# Approximate values from a learned model for known or invented materials

At the ML-PBEsol+U level, Ca6Y11Re2O15F12 (C2/m) shows a refractive index anisotropy (Δn) of 0.463.

At the ML-r2SCAN+U level, Sr2Y2VFe3O12 (Pm) shows an energetic preference for ferromagnetism over the lowest-lying alternative ordering of -160 meV per magnetic atom.

According to ML-DFT (r2SCAN), AuCaMg (No. 129) has a modulus of elasticity in tension of 47.2 GPa.

At the ML-r2SCAN+rVV10 with HSE06 band edges level, the Ag3AsS3(11-20) (R3c)/Pb2ZrTiO6(110) (I4mm) [perovskite (100)] interface shows a CBO (film relative to the substrate) of -0.38 eV.

At the ML-DFT (r2SCAN) level, CaLi3Sc2Sn (No. 63) shows an rms electron group velocity at EF of 2.92 ×10⁵ m/s.

At the ML-DFT (r2SCAN) level, La5MgZn16 (No. 226) shows an ε″ (interband, 2 eV) of 24.7.

According to ML-DFT (r2SCAN), O12P3SnTa (No. 161) (temperature: 300 K) has a thermal diffusivity α (lattice only) of 0.71 mm²/s.

According to ML-r2SCAN shifted to the HSE06 gap, Al4Ga4HgNiO14 (No. 4) has a Δn(λ → ∞) of 0.037.

At the ML-DFT (r2SCAN) level, CaCuS4Se2 (No. 121) shows a cohesive energy per atom of 3.45 eV per atom.

At the ML-DFT (r2SCAN) level, CHfNTa (No. 164) shows a S-wave velocity VS of 3.71 km/s.

At the ML-r2SCAN+U level, Cr3MoO6 (No. 146) shows a VB1–VB2 splitting in the spin channel of the VBM of 0.019 eV.

At the ML-DFT (r2SCAN) level, Cs4HfS4 (No. 121) shows a non-SOC r2SCAN band gap of 3.49 eV.